Values estimated by a neural network for real and hypothetical materials (not first-principles results).

Within ML-r2SCAN+U, Pu3NpCr3SeO16 (space group C2) (remark: without LO-TO splitting) is found to have a top zone-centre optical mode of 741 cm⁻¹. Within ML-r2SCAN+rVV10, AgZn2AlTe4 (space group I-42m) (temperature: 300) is found to have a directionally averaged lattice thermal conductivity κ_l at 300 K for a monoisotopic composition (Peierls–Boltzmann equation, r2SCAN) of 4.3 W m⁻¹ K⁻¹. PdNi3 (space group No. 47) was studied in ML-DFT-r2SCAN, where its B_0 equals 200 GPa. Ca2TaO3(AsO4) (space group Cm) was studied in ML-DFT-r2SCAN, where its low-frequency dielectric constant equals 9.7. Zn in Ru at 800 K was studied in ML-DFT-r2SCAN, where its Gibbs free energy of grain boundary segregation equals -0.47 eV. Al2GeS (space group No. 122) was studied in ML-DFT-HSE06, where its ε_∞ equals 8.7. Within ML-r2SCAN with HSE06 band edges, As on S's site in Cu2HgSiTe2S2 (space group C2) (in the growth that favours it most) (remark: further charges may be stable) is found to have a defect formation energy E^f for a mid-gap Fermi level of 0.61 eV. Within ML-DFT-r2SCAN, Sm2(CO3)3 (space group No. 199) is found to have a low-frequency dielectric constant of 8.3. Within ML-r2SCAN+rVV10 with HSE06 band edges, the Bi2Se3 monolayer/IrTe2 interface (remark: this method failed a lab check) is found to have an n-type barrier height of -0.40 eV. amorphous K43C50Ti7 was studied in ML-DFT-r2SCAN (remark: a learned potential made the glass), where its mass per unit volume equals 2.94 g/cm³. crystalline TiW/amorphous Al2O3 was studied in ML-DFT-r2SCAN (remark: a learned potential made the glass; this method failed a lab check), where its effective work function (EWF) equals 4.06 eV. Within ML-DFT-r2SCAN, Lu3Mg2Mo6Au3N4O4 (space group P-6m2) is found to have an estimated electronic band gap of 0.00 eV. Ru2B3(10-10) on rhombohedral MoS2(0001) was studied in ML-r2SCAN+rVV10 (remark: this method failed a lab check), where its interfacial work of separation equals 0.90 J/m^2. Tl2HgCdInNb3O14 (space group No. 2) was studied in ML-r2SCAN+rVV10, where its shear modulus μ equals 54 GPa. monolayer MoSSe (Se side down) on Au(110) was studied in ML-r2SCAN+rVV10, where its work of separation without relaxation equals 0.79 J/m^2. Within ML-RPBE, the CaCo16Cu3 (100) surface (space group No. 87) is found to have a RPBE-calculated adsorption energy E_ads for OH of -0.93 eV. Within ML-DFT-r2SCAN, amorphous Si54La25Ti21 oxide (remark: a learned potential made the glass) is found to have a static relative permittivity ε_r of 11.6. the C6H8N4S (101) surface (space group No. 14) was studied in ML-r2SCAN+rVV10, where its specific surface energy equals 0.15 J/m^2. Within ML-r2SCAN+rVV10, SrVOF5 (space group R3m) is found to have a heat of formation of -3.44 eV atom⁻¹. Within ML-r2SCAN with HSE06 band edges, Pd2As on diamond(001) (remark: this method failed a lab check) is found to have an n-type barrier height of 4.40 eV. monolayer WSi2N4 on RuAl(110) was studied in ML-r2SCAN+rVV10, where its work of separation without relaxation equals 0.41 J/m^2. Within ML-r2SCAN+rVV10, amorphous Mg31S27Zn22Ga20 oxide (remark: a learned potential made the glass) is found to have a modulus of elasticity of 81 GPa. Within ML-DFT-r2SCAN, the (10-1) surface of Na2SnO3 (space group C2/m) is found to have an E_vac − E_VBM of 5.36 eV. the CsRbSmYS4 (001) surface (space group No. 51) was studied in ML-DFT-r2SCAN, where its specific surface energy equals 0.34 J/m^2.